Q: What does ML-DFT (r2SCAN) give for intermetallic SrCo$_4$In$_6$ (space group I$\bar{4}$2m)?
A: The lowest free-carrier plasma energy is 0.8 eV.